# A fitted model's guesses for known or invented materials (not calculations)

Crystal & Symmetry & Case & Functional & Result \\
\hline
Na$_{2}$SiO$_{3}$ & P4$_{2}$/n & at 300 K & ML-r²SCAN & κ$_{L}$ (isotopically pure) 2.67 W/m-K \\
LaNb$_{3}$O$_{9}$ & P2$_{1}$/m & - & ML-r²SCAN & direction-averaged phonon thermal conductivity of the isotopically pure crystal at 300 K from the Boltzmann transport equation with r2SCAN 2.17 W/m-K \\
SrP$_{3}$Se$_{3}$O$_{12}$ & P$\bar{1}$ & temperature: 300 & ML-r²SCAN & direction-averaged phonon thermal conductivity of the isotopically pure crystal at 300 K from the Boltzmann transport equation with r2SCAN 1.34 W/m-K \\
LaCuSnBiO$_{6}$ & Cc & - & ML-r²SCAN & direction-averaged phonon thermal conductivity of the isotopically pure crystal at 300 K from the Boltzmann transport equation with r2SCAN 2.14 W/m-K \\
ZnSc$_{2}$Se$_{4}$ & P$\bar{3}$m1 & - & ML-r²SCAN+rVV10 & direction-averaged phonon thermal conductivity of the isotopically pure crystal at 300 K from the Boltzmann transport equation with r2SCAN 4.2 W/m-K \\
Zn3MoO6 & P63/mcm & at 300 K & ML-r²SCAN & κ$_{L}$ (isotopically pure) 2.06 W/m-K \\
Ta$_{2}$Fe$_{3}$AlGe & R3m & temperature: 300 & ML-r²SCAN & direction-averaged phonon thermal conductivity of the isotopically pure crystal at 300 K from the Boltzmann transport equation with r2SCAN 15.3 W/m-K \\
EuHBr & P4/nmm & at 300 K & ML-r²SCAN & κ$_{L}$ (isotopically pure) 2.86 W/m-K \\
CaBeO$_{2}$ & P3$_{1}$21 & - & ML-r²SCAN & direction-averaged phonon thermal conductivity of the isotopically pure crystal at 300 K from the Boltzmann transport equation with r2SCAN 9.6 W/m-K \\
ZnGa2S4 & I-42m & temperature: 300 & ML-r²SCAN & direction-averaged phonon thermal conductivity of the isotopically pure crystal at 300 K from the Boltzmann transport equation with r2SCAN 18.8 W/m-K \\
CsAgInF$_{6}$ & Imma & at 300 K & ML-r²SCAN & κ$_{L}$ (isotopically pure) 0.83 W/m-K \\
Mg$_{2}$Ni$_{3}$O$_{8}$ & C2/m & at 300 K & ML-r²SCAN+U & κ$_{L}$ (isotopically pure) 27.4 W/m-K \\